Machine-learning estimates, not calculations

crystal  theory  remark  result
Nb₄O₅(100) (P4₂/nmc)/Ba₃P₁₄(010) (P2₁/c) junction  surrogate r2SCAN+rVV10  this method failed a lab check: work of separation  work of separation (WoS) 1.77 J m-2
Al(111) (Fm3̄m)/Ta(110) (Im3̄m) junction  surrogate r2SCAN+rVV10  -  work of separation (WoS) 3.82 J m-2
P63/m Nb3Te4(10-10) on R3c BiAlO3(11-20)  surrogate r2SCAN+rVV10  this method failed a lab check: work of separation  work of separation (WoS) 1.59 J m-2
MgCu₂(100) (Fd3̄m)/Pt₅Se₄(001) (P2₁/c) junction  surrogate r2SCAN+rVV10  -  work of separation (WoS) 1.97 J m-2
VN(100) (Fm3̄m)/TiB₂(101̄1) (P6/mmm) junction  surrogate r2SCAN+rVV10  -  work of separation (WoS) 2.41 J m-2
Gd₃NbO₇(100) (Cmcm)/MgCN₂(112̄0) (R3̄m) junction  surrogate r2SCAN+rVV10  -  work of separation (WoS) 1.39 J m-2
P6/mmm ZrB2(10-11) on F-43m YNiSb(110)  surrogate r2SCAN+rVV10  this method failed a lab check: work of separation  work of separation (WoS) 2.52 J m-2
Co(100) (Fm3̄m)/Mo₃Si(100) (Pm3̄n) junction  surrogate r2SCAN+rVV10  -  work of separation (WoS) 4.9 J m-2
Sr(001)/LiAlO₂(100)  surrogate r2SCAN+rVV10  this method failed a lab check: a work of adhesion's change between two substrates  interfacial cleavage energy 0.36 J m-2
RbNdO₂(101̄4) (R3̄m)/KF(100) (Fm3̄m) junction  surrogate r2SCAN+rVV10  -  work of separation (WoS) 0.74 J m-2
HfSi(210) (Pnma)/LaBO₃(101) (Pnma) junction  surrogate r2SCAN+rVV10  this method failed a lab check: work of separation  work of separation (WoS) 1.22 J m-2
Pm-3m ZrRh3(110) on Cmcm CaAg(001)  surrogate r2SCAN+rVV10  -  work of separation (WoS) 3.04 J m-2
CuInSe₂(110) (I4̄2d)/BaTiO₃(110) (P4mm) junction  surrogate r2SCAN+rVV10  -  work of separation (WoS) 1.04 J m-2
Pt(001)/C54-type TiSi₂(111)  surrogate r2SCAN+rVV10  this method has passed no lab check, and failed one on pairs that react  interfacial cleavage energy 4.56 J m-2
PdHg(101) (P4/mmm)/Mo₃Si(100) (Pm3̄n) junction  surrogate r2SCAN+rVV10  -  work of separation (WoS) 2.84 J m-2
CoGe₂(111) (Cmce)/ScSe(100) (Fm3̄m) junction  surrogate r2SCAN+rVV10  -  work of separation (WoS) 1.58 J m-2
P-3m1 Ta2C(0001) on P63/mmc Mo2GaC(0001)  surrogate r2SCAN+rVV10  -  work of separation (WoS) 6.82 J m-2
HoRh(111) (Pm3̄m)/ZrN(100) (Fm3̄m) junction  surrogate r2SCAN+rVV10  -  work of separation (WoS) 2.66 J m-2
Pbcn V2C(010) on P63/mmc NiAs(10-10)  surrogate r2SCAN+rVV10  -  work of separation (WoS) 2.84 J m-2
ScTe(101̄3) (P6₃/mmc)/CaZn₂As₂(0001) (P3̄m1) junction  surrogate r2SCAN+rVV10  this method failed a lab check: work of separation  work of separation (WoS) 1.27 J m-2
Fm-3m Al(111) on Fm-3m Ca(111)  surrogate r2SCAN+rVV10  -  work of separation (WoS) 1.62 J m-2
P6/mmm AlB2(0001) on P63/mmc Ta2GaC(0001)  surrogate r2SCAN+rVV10  -  work of separation (WoS) 6.29 J m-2
NbTe₂(201̄) (C2/m)/Li(110) (Im3̄m) junction  surrogate r2SCAN+rVV10  -  work of separation (WoS) 1.56 J m-2
AuSn(0001) (P6₃/mmc)/Sr₃BiN(100) (Pm3̄m) junction  surrogate r2SCAN+rVV10  this method failed a lab check: work of separation  work of separation (WoS) 1.59 J m-2
Pbcn V2C(010) on Pm-3m SmRh(110)  surrogate r2SCAN+rVV10  -  work of separation (WoS) 3.5 J m-2
SrNbO₃(010) (Pnma)/CoB(210) (Pnma) junction  surrogate r2SCAN+rVV10  -  work of separation (WoS) 2.8 J m-2
MoP(101̄0) (P6̄m2)/Mo₂N(001) (I4₁/amd) junction  surrogate r2SCAN+rVV10  -  work of separation (WoS) 3.1 J m-2
CuAu(110) (P4/mmm)/Ru(101̄0) (P6₃/mmc) junction  surrogate r2SCAN+rVV10  -  work of separation (WoS) 3.85 J m-2
HfPdSn(110) (F4̄3m)/PbSe(110) (Fm3̄m) junction  surrogate r2SCAN+rVV10  -  work of separation (WoS) 1.96 J m-2
P4/nmm BaHBr(001) on Pbca HfO2(001)  surrogate r2SCAN+rVV10  -  work of separation (WoS) 0.76 J m-2
Ru(101̄1) (P6₃/mmc)/AuI(001) (P4₂/ncm) junction  surrogate r2SCAN+rVV10  this method failed a lab check: work of separation  work of separation (WoS) 1.29 J m-2
YGe₃(010) (Cmcm)/MnPt(101) (P4/mmm) junction  surrogate r2SCAN+rVV10  -  work of separation (WoS) 2.92 J m-2